Estimated by a model fitted to DFT

At the estimated r²SCAN+rVV10 level, tetragonal Mo5Ge3(101) on an orthorhombic AlGaN2(100) [wurtzite (11-20)] substrate (remark: this method failed a lab check: work of separation) shows an ideal work of separation (W_sep) of 2.5 J m⁻².

At the estimated r²SCAN+rVV10 level, cubic ZrB12(110) on a cubic ZnS(110) substrate (remark: this method failed a lab check: work of separation) shows an ideal work of separation (W_sep) of 1.7 J m⁻².

At the estimated r²SCAN+rVV10 level, Sr(111) on top of Ga2O3(010) (β-gallia structure) (remark: this method failed a lab check: a work of adhesion's change between two substrates) shows a separation work of 3 J m⁻².

According to estimated r²SCAN+rVV10, orthorhombic CrB(111) on a monoclinic BiVO4(11-1) substrate (remark: this method failed a lab check: work of separation) has an ideal work of separation (W_sep) of 1 J m⁻².